a-La0.9Ta0.1O0.91N0.39 on top of Si was studied in ML-r²SCAN with hybrid band edges (remark: a learned potential made the glass; this method failed a lab check), where its electron barrier equals 0.95 eV. a-Ti0.8Zr0.2O2 on top of InP was studied in ML-r²SCAN with hybrid band edges (remark: a learned potential made the glass; this method failed a lab check), where its electron barrier equals 1.30 eV. a-TaS2.14N0.24 on top of Ga2AsSb was studied in ML-r²SCAN with hybrid band edges (remark: a learned potential made the glass; this method failed a lab check), where its electron barrier equals 1.21 eV. Within ML-r²SCAN with hybrid band edges, a-Ti0.7Zr0.3O2 on top of InGaAs2 (remark: a learned potential made the glass; this method failed a lab check) is found to have an electron barrier of 1.58 eV. Within ML-r²SCAN with hybrid band edges, a-MgSiO3 on top of GaP (remark: a learned potential made the glass; this method failed a lab check) is found to have an electron barrier of 2.35 eV. Within ML-r²SCAN with hybrid band edges, amorphous HfS2 on GaN (remark: a learned potential made the glass; this method failed a lab check) is found to have an electron barrier of 0.98 eV. Within ML-r²SCAN with hybrid band edges, a-In0.6Al0.4O1.5 on top of 1L-WS2 (remark: a learned potential made the glass; this method failed a lab check) is found to have an electron barrier of -0.49 eV. amorphous Lu0.6Sr0.4O0.79N0.34 on 4H-SiC was studied in ML-r²SCAN with hybrid band edges (remark: a learned potential made the glass; this method failed a lab check), where its electron barrier equals -0.39 eV.